Estimates for ideal, clean interfaces

With surrogate r2SCAN+rVV10, we obtain for I4/mmm TiAl3(101) on Fm-3m ScAs(100) a work of separation per unit area of 1.74 J m-2. Calculations on the orthorhombic Fe3Al2Si4(010)/D88 Ti5Si3(10-10) interface with surrogate r2SCAN+rVV10 yield a work of separation per unit area of 3.62 J m-2. Calculations on the rhombohedral MoS2(0001)/tetragonal HgCdTe2(001) [zincblende (100)] interface with surrogate r2SCAN+rVV10 yield a work of separation per unit area of 0.26 J m-2. Calculations on the cubic BaSnO3(100)/cubic CaTe(100) interface with surrogate r2SCAN+rVV10 yield a work of separation per unit area of 0.94 J m-2. With surrogate r2SCAN+rVV10, we obtain for Fm-3m PbTe(111) on I-42d CuBSe2(103) a work of separation per unit area of 0.59 J m-2. Calculations on the Na(110)/Li2SiO3(100) interface with surrogate r2SCAN+rVV10 (remark: this method failed a lab check: a work of adhesion's change between two substrates) yield an interface separation energy of 0.35 J m-2. With surrogate r2SCAN+rVV10, we obtain for Pm-3m LaPb3(110) on P42/mnm TaO2(100) a work of separation per unit area of 0.99 J m-2. With surrogate r2SCAN+rVV10, we obtain for the hexagonal Co(0001)/cubic CoSi(111) interface a work of separation per unit area of 3.75 J m-2. With surrogate r2SCAN+rVV10, we obtain for the antiperovskite Ti3InN(100)/half-Heusler DyNiSb(100) interface (remark: this method failed a lab check: work of separation) a work of separation per unit area of 2.63 J m-2. With surrogate r2SCAN+rVV10, we obtain for the cubic Ir(100)/half-Heusler NbFeSb(100) interface (remark: this method failed a lab check: work of separation) a work of separation per unit area of 4.85 J m-2. Calculations on the hexagonal NbSi2(10-10)/α-Ta(110) interface with surrogate r2SCAN+rVV10 yield a work of separation per unit area of 5.26 J m-2. With surrogate r2SCAN+rVV10, we obtain for P-3m1 MgAl2C2(0001) on I-42d MgGeP2(100) a work of separation per unit area of 1.27 J m-2. Calculations on P63/mmc Zr2InN(0001) on I41md NbP(001) with surrogate r2SCAN+rVV10 yield a work of separation per unit area of 4.11 J m-2. With surrogate r2SCAN+rVV10, we obtain for the orthorhombic CuTe(001)/cubic ZrC(100) interface a work of separation per unit area of 0.54 J m-2. With surrogate r2SCAN+rVV10, we obtain for P63/mmc Mo2GaC(10-12) on Pmmn RuB2(100) a work of separation per unit area of 3.1 J m-2. With surrogate r2SCAN+rVV10, we obtain for Zn(0001) on C-ended W2C(110) (ζ-Fe2N structure) (remark: this method has passed no lab check, and failed one on pairs that react) an interface separation energy of 1.96 J m-2.